At the ML-r²SCAN+rVV10 level, 1L h-BN supported on IrTe$_2$ shows an unrelaxed work of adhesion of 0.25 J m⁻².
At the ML-HSE level, CF$_2$La$_4$N (space group P2/m, no. 10) shows an estimated band gap of 0.00 eV.
According to ML-r²SCAN+rVV10 with HSE06 band edges, 1L BiOI supported on VN (100) (remark: this method failed a lab check) has an n-type Schottky barrier height of -0.51 eV.
At the ML-PBEsol+U level, Br$_3$ScV (space group Pnma, no. 62) shows an ε$_s$ of 7.2.
According to ML-HSE, Cu$_2$HfO$_3$ (space group C2, no. 5) has an estimated band gap of 2.76 eV.
At the ML-r²SCAN+rVV10 level, La$_{0.46}$Al$_{0.38}$Ga$_{0.16}$O$_{0.6}$N$_{0.6}$ glass (remark: a learned potential made the glass) shows a ΔE$_f$ of -2.27 eV/atom.
At the ML-RPBE level, C$_2$PaY(10$\bar{1}$4) (space group R$\bar{3}$m, no. 166) shows a DFT (RPBE) adsorption energy for N* of -1.04 eV.
According to ML-RPBE, La$_3$Sc$_2$Si$_4$(130) (space group Immm, no. 71) has a DFT (RPBE) adsorption energy for H* of -0.77 eV.
At the ML-r²SCAN on a learned potential's paths level, V$_\text{Sb}$ migration in AgSb$_4$ (space group P$\bar{1}$, no. 2) (path: the easiest) shows a barrier height for migration of 0.38 eV.
At the ML-r²SCAN level, a neutral vacancy on the Ti sublattice (V$_\text{Ti}$) in CeO$_{16}$Ti$_7$ (space group P1, no. 1) (Ti-rich conditions) shows a formation enthalpy of 12.89 eV.
According to ML-HSE06 with spin–orbit coupling, the GaAsSb (Sb content 56.25%)/ZnMgSe (Zn content 31.25%) interface (substrate: InP(001)) (remark: this method failed a lab check) has a CBM of Zn$_{0.3125}$Mg$_{0.6875}$Se relative to GaAs$_{0.4375}$Sb$_{0.5625}$ of 0.30 eV.
According to ML-r²SCAN, GeMg$_4$Ru$_8$Zn$_3$ (space group R$\bar{3}$m, no. 166) has a shear modulus μ of 74 GPa.
According to ML-r²SCAN, O in the Au matrix (T = 600 K) has a segregation free energy at grain boundaries (ΔF$_{seg}$) of -0.37 eV.
At the ML-r²SCAN level, Ca$_3$In$_4$La (space group P4/mmm, no. 123) shows an estimated band gap of 0.00 eV.
At the ML-r²SCAN with HSE06's shift level, amorphous Si92Pt8 oxide (remark: a learned potential made the glass; this method failed a lab check) shows an estimated Tauc gap energy E$_T$ of 5.74 eV.
At the ML-r²SCAN level, In$_2$MgRh(110) (space group Fm$\bar{3}$m, no. 225) shows a work function Φ of 4.09 eV.
At the ML-r²SCAN level, SrV2O6 (space group Pnma) shows an incompressibility of 83 GPa.
According to ML-r²SCAN, HfO$_{51}$Si$_{15}$SrTi$_9$ (space group P2/c, no. 13) has a hole effective mass m$_p$* of 7.4 m_0.
At the ML model of a learned potential level, Ge$_{20}$As$_{16}$Sb$_{20}$S$_{44}$ glass (at.%) shows a density of 3.95 g/cc.
According to ML-r²SCANh, Ce$_3$Hf$_2$O$_{43}$S$_3$Ti$_{18}$ (space group Pna2$_1$, no. 33) (remark: without LO-TO splitting) has a maximum zone-center phonon frequency (no LO-TO splitting) of 904 1/cm.
At the ML-r²SCAN+rVV10 level, In$_{26}$Zr$_{14}$Ge$_{23}$Te$_{37}$ glass (at.%) (remark: a learned potential made the glass) shows a density of 5.91 g/cc.
According to ML-r²SCAN, the (010) surface of GaTh2Hf3As3 (space group Cmmm) has an E$_{surf}$ of 1.21 J m⁻².
According to ML-r²SCAN, disodium carbonate (Na$_2$CO$_3$) (space group C2/c, no. 15) has a shear modulus μ of 24.9 GPa.
According to ML-r²SCAN, CsO$_2$PY$_2$ (space group P6$_3$/mmc, no. 194) has an ε$_∞$ (r2SCAN) of 5.96.